These calculated values have been blurred a little, so none is exact

bixbyite yttrium(III) oxide, interstitial Ru diffusion, doubly positive; approximate HSE06 (remark: At the highest saddle the closed shell isn't the lowest electronic state; If the spin changes on the way, to 2 unpaired electrons, the barrier in r2SCAN could be as low as 3.00 eV; If the spin changes on the way, to 2 unpaired electrons, the barrier in HSE06 could be as low as 3.08 eV; If the spin changes on the way, to 4 unpaired electrons, the barrier in r2SCAN in the smaller cell could be as low as 3.35 eV); migration energy (E_m) for three-dimensional transport: 4.04 eV
rutile germanium oxide, diffusion of the Si(Ge)-V(Ge) complex, net charge -4; approximate HSE06; migration energy along [0 0 1]: 2.82 eV
zinc-blende aluminium arsenide, diffusion of the B(Al)-V(Al) complex, triply negative; approximate HSE06 (remark: The lowest form's or the saddle's largest moves, in the smaller cell and then in HSE06, add up to over 0.8 Å, so HSE06's value is less sure); migration energy (E_m) for three-dimensional transport: 3.3 eV
rhombohedral yttrium oxide fluoride, interstitial Na diffusion, singly positive; approximate r2SCAN; E_m in the (0 0 1) plane: 2.85 eV
bulk 2H-tungsten(IV) selenide, interstitial B diffusion, singly positive; approximate r2SCAN; E_m in the (0 0 1) plane: 0.92 eV
zinc-blende boron monoarsenide, interstitial Al diffusion, triply positive; approximate HSE06; migration energy (E_m) for three-dimensional transport: 2.07 eV
corundum aluminium oxide, interstitial Ru diffusion, doubly positive; approximate r2SCAN (remark: At the highest saddle the closed shell isn't the lowest electronic state); migration energy along [0 0 1]: 4.91 eV
3C-carborundum, diffusion of the Al(Si)-V(Si) complex, singly negative; approximate r2SCAN (remark: The program warned of excitonic_instability at the lowest form or on the highest hop, so an electronic state may not be the lowest; At the highest saddle the closed shell isn't the lowest electronic state; If the spin changes on the way, to 2 unpaired electrons, the barrier in r2SCAN could be as low as 4.79 eV; If the spin changes on the way, to 2 unpaired electrons, the barrier in HSE06 could be as low as 5.42 eV); migration energy (E_m) for three-dimensional transport: 5.62 eV